Keep in mind that the ML-estimated room-temperature thermal conductivity of Cs2Na0.75Li0.25ErF6 is 0.91 W/m·K.